Crystal; Functional; Remark; Result
orthorhombic BaTiO3(010) on a tetragonal FeF2(001) substrate; ML-r2SCAN+rVV10 with HSE06 band edges; -; valence-band offset (BaTiO3 minus FeF2) -1.44 eV
tetragonal CuPN2(100) on a tetragonal Cu2ZnGeSe4(101) substrate, coincidence cell 3; ML-r2SCAN+rVV10 with HSE06 band edges; -; valence-band offset (CuPN2 minus Cu2ZnGeSe4) -0.63 eV
tetragonal HfO2(001) on a trigonal Pr2O2Se(0001) substrate; ML-r2SCAN+rVV10 with HSE06 band edges; 4f levels left out; valence-band offset (HfO2 minus Pr2O2Se) -2.61 eV
rhombohedral RbLaS2(10-14) on a TiO2(110) (P42/mnm) substrate, coincidence cell 2; ML-r2SCAN+rVV10 with HSE06 band edges; -; valence-band offset (RbLaS2 minus TiO2) 1.77 eV
R-3m GaGeTe(0001) on F-43m BP(111)B; ML-r2SCAN+rVV10 with HSE06 band edges; -; valence-band offset (GaGeTe minus BP) 0.60 eV
rhombohedral Ba2BiSbO6(10-11) on a cubic MgAl2O4(100) substrate; ML-r2SCAN+rVV10 with HSE06 band edges; -; valence-band offset (Ba2BiSbO6 minus MgAl2O4) 2.54 eV
cubic Ca3PN(110) on a cubic BAs(110) substrate; ML-r2SCAN+rVV10 with HSE06 band edges; -; valence-band offset (Ca3PN minus BAs) 0.81 eV
orthorhombic SiSe2(110) on a cubic CaS(100) substrate; ML-r2SCAN+rVV10 with HSE06 band edges; -; valence-band offset (SiSe2 minus CaS) -0.92 eV
P-3m1 CaMg2N2(0001) on Cmc21 ZrGeTe4(010); ML-r2SCAN+rVV10 with HSE06 band edges; -; valence-band offset (CaMg2N2 minus ZrGeTe4) -0.08 eV
orthorhombic Sr2GeSe4(100) on a tetragonal AlInAs2(001) [zincblende (100)] substrate; ML-r2SCAN+rVV10 with HSE06 band edges; -; valence-band offset (Sr2GeSe4 minus AlInAs2) -1.55 eV
hexagonal WS2(0001) on a monoclinic CaGa4O7(100) substrate; ML-r2SCAN+rVV10 with HSE06 band edges; -; valence-band offset (WS2 minus CaGa4O7) 1.57 eV
cubic NaBr(100) on a cubic CdSe(100) substrate; ML-r2SCAN+rVV10 with HSE06 band edges; -; valence-band offset (NaBr minus CdSe) -1.79 eV
R-3m RbYS2(11-20) on F-43m YNiSb(100); ML-r2SCAN+rVV10 with HSE06 band edges; -; valence-band offset (RbYS2 minus YNiSb) -2.74 eV
cubic CsCl(110) on a monoclinic ZrS3(001) substrate; ML-r2SCAN+rVV10 with HSE06 band edges; -; valence-band offset (CsCl minus ZrS3) -0.09 eV
cubic SrS(100) on a tetragonal BaTiO3(100) substrate, coincidence cell 2; ML-r2SCAN+rVV10 with HSE06 band edges; -; valence-band offset (SrS minus BaTiO3) 1.65 eV
tetragonal CaO2(001) on an orthorhombic CsCuO(100) substrate; ML-r2SCAN+rVV10 with HSE06 band edges; -; valence-band offset (CaO2 minus CsCuO) -2.21 eV